ML estimates for materials that may not exist (not first-principles results):

CaScTl (space group P6_3/mmc); ML-r2SCAN; phonon-limited resistivity at 300 K 65 μΩ cm
Ga3Ge2RuScY2 (space group Amm2); ML-r2SCAN; shear modulus 66 GPa
amorphous Te42Se31Ge27; ML-r2SCAN+rVV10 (remark: a learned potential made the glass); formation energy 0.0 eV/atom
Ir8K24O33 (space group Amm2); ML-r2SCAN; bulk modulus 38 GPa
Rb3Sc3AgSn3Pt3Pb4 (space group P-1), interstitial Pt; ML-HSE06 (remark: further charges may be stable); transition level above valence band (0/-1) 0.3 eV
R3m Ga3PO7(11-20) on Pnna BiTaO4(100), fit 2; ML-r2SCAN+rVV10 (remark: this method failed a lab check); work of separation 1.8 J/m²
Mn3Se6Ti (space group R3), (12-32) face; ML-r2SCAN; surface energy 0.4 J/m²
Rh(001) on KTaO3(110) (cubic perovskite type); ML-r2SCAN+rVV10 with HSE06 band edges; electron barrier 0.1 eV
Ba2Ta6Mn4F43 (space group Cmmm); ML-r2SCAN+U+rVV10 and HSE06; static dielectric constant 6.5
Cs3HfNa8Sb6Sm (space group P3m1); ML-HSE06 (remark: 4f levels left out); predicted band gap 1.3 eV
BaO4W-II, H interstitial (H_i), defect formation energy minimized over growth conditions; ML-r2SCAN with HSE06 band edges (remark: further charges may be stable); formation energy with Fermi level in mid gap 0.2 eV
Ag2In2SeS3 (space group C2), N on Se's site; ML-HSE06 (remark: further charges may be stable); transition level above valence band (0/-1) 0.5 eV
amorphous Si16Se14Te70; an ML model of a learned potential; density 4.8 g/cm³
Pt(111) on ZnO(10−10) (wurtzite type); ML-r2SCAN+rVV10 (remark: this method failed a lab check); work of separation 1.7 J/m²
In0.4375Al0.5625As0.5P0.5/MgS1−xSex (x = 0.5625) heterojunction on InP(001); ML-HSE06 with spin–orbit coupling (remark: this method failed a lab check); electron barrier from the first layer into the second 0.3 eV
CuZn(110) on SrF2(111) (fluorite type); ML-r2SCAN+rVV10 (remark: this method failed a lab check); work of separation 0.4 J/m²